Surrogate-model predictions

ML-r2SCAN+rVV10 predicts that F-43m ScNiBi(100) on F-43m GaSb(100) has a work of interfacial separation of 1.85 J m⁻². ML-r2SCAN+rVV10 predicts that Cmcm ZrSi(001) on P21/c TaON(111) (remark: this method failed a lab check: work of separation) has a work of interfacial separation of 1.95 J m⁻². ML-r2SCAN+rVV10 gives the tetragonal VNi₃(101)/rhombohedral Ag₃AsSe₃(112̄0) interface (remark: this method failed a lab check: work of separation) a work of interfacial separation of 2.67 J m⁻². ML-r2SCAN+rVV10 gives the orthorhombic VB(010)/A15 Nb₃Te(110) interface a work of interfacial separation of 5.31 J m⁻². ML-r2SCAN+rVV10 gives the hexagonal MoC(101̄0)/L12 HfIr₃(100) interface a work of interfacial separation of 6.81 J m⁻². ML-r2SCAN+rVV10 gives P63/mmc V2AlC(0001) on I4/mcm Ir3Si(001) a work of interfacial separation of 6.47 J m⁻². ML-r2SCAN+rVV10 predicts that the NaTl-type LiGa(111)/cubic PdCu₃(111) interface has a work of interfacial separation of 2 J m⁻². ML-r2SCAN+rVV10 predicts that the NaCl-type TbTe(100)/tetragonal Nb₄N₅(001) interface has a work of interfacial separation of 1.15 J m⁻². ML-r2SCAN+rVV10 gives the D88 Ti₅Si₃(0001)/B2 TiRe(100) interface a work of interfacial separation of 5.22 J m⁻². ML-r2SCAN+rVV10 predicts that the cubic MgTe₂(100)/monoclinic HfZrO₄(001) [ferroelectric hafnia (100)] interface has a work of interfacial separation of 0.8 J m⁻². ML-r2SCAN+rVV10 gives Pm-3m Cu3Au(110) on P4/nmm SrHCl(001) (remark: this method failed a lab check: work of separation) a work of interfacial separation of 0.46 J m⁻². ML-r2SCAN+rVV10 gives the hexagonal Hf₂S(0001)/cubic LiZn(100) interface a work of interfacial separation of 2.53 J m⁻². ML-r2SCAN+rVV10 predicts that P-6m2 ZrTe(10-10) on Fm-3m LuS(100) has a work of interfacial separation of 1.18 J m⁻². ML-r2SCAN+rVV10 predicts that the trigonal SrMg₂Sb₂(0001)/tetragonal Ca₄As₂O(101) interface has a work of interfacial separation of 1.13 J m⁻². ML-r2SCAN+rVV10 gives the monoclinic ScNbO₄(110)/rhombohedral GeTe(112̄0) interface a work of interfacial separation of 0.48 J m⁻². ML-r2SCAN+rVV10 gives the tetragonal Ni₂B(101)/cubic PdCu₃(100) interface a work of interfacial separation of 3.61 J m⁻². ML-r2SCAN+rVV10 predicts that I41/a CaMoO4(001) on R-3m Bi2Te3(0001) has a work of interfacial separation of 0.25 J m⁻². ML-r2SCAN+rVV10 predicts that a film of Cu₃Au(111) on BaO(001) (remark: this method failed a lab check: a work of adhesion's change between two substrates) has a work of separation (WoS) of 0.84 J m⁻². ML-r2SCAN+rVV10 predicts that P4/mmm TiAl(001) on Im-3m Ta(110) has a work of interfacial separation of 5.05 J m⁻². ML-r2SCAN+rVV10 gives the cubic LuS(100)/monoclinic La₂Si₂O₇(011) interface (remark: this method failed a lab check: work of separation) a work of interfacial separation of 1.2 J m⁻². ML-r2SCAN+rVV10 predicts that the tetragonal Bi₂O₂Se(101)/rhombohedral Bi₂GeTe₄(0001) interface has a work of interfacial separation of 0.32 J m⁻². ML-r2SCAN+rVV10 predicts that Fm-3m Co2MnSn(100) on I4/mcm Co2B(110) has a work of interfacial separation of 4.58 J m⁻². ML-r2SCAN+rVV10 predicts that the cubic Cu₃TaS₄(110)/cubic AlAs(110) interface has a work of interfacial separation of 0.88 J m⁻². ML-r2SCAN+rVV10 gives the hexagonal Ho(0001)/rhombohedral KLuS₂(101̄4) interface (remark: this method failed a lab check: work of separation) a work of interfacial separation of 1.01 J m⁻². ML-r2SCAN+rVV10 predicts that the cubic RuAl(100)/α-Al(111) interface has a work of interfacial separation of 6.03 J m⁻². ML-r2SCAN+rVV10 predicts that P-3m1 TiSe2(0001) on Fm-3m Pd(100) has a work of interfacial separation of 1.67 J m⁻². ML-r2SCAN+rVV10 gives P63/mmc Ti(10-10) on P-3m1 SrMg2Bi2(10-11) (remark: this method failed a lab check: work of separation) a work of interfacial separation of 1.64 J m⁻². ML-r2SCAN+rVV10 predicts that Pmmn Cu3Al(021) on Pm-3m RuAl(100) has a work of interfacial separation of 4.27 J m⁻². ML-r2SCAN+rVV10 gives the bcc Li(111)/monoclinic TiS₃(001) interface (remark: this method failed a lab check: work of separation) a work of interfacial separation of 1.9 J m⁻². ML-r2SCAN+rVV10 predicts that the antifluorite Ir₂P(111)/monoclinic Nb₂Se(100) interface has a work of interfacial separation of 2.69 J m⁻². ML-r2SCAN+rVV10 gives the cubic BaZrO₃(110)/orthorhombic Sc₂Te₃(001) interface a work of interfacial separation of 1.47 J m⁻². ML-r2SCAN+rVV10 predicts that the hexagonal Pt₂Si₃(101̄0)/tetragonal BiOI(001) interface (remark: this method failed a lab check: work of separation) has a work of interfacial separation of 0.35 J m⁻².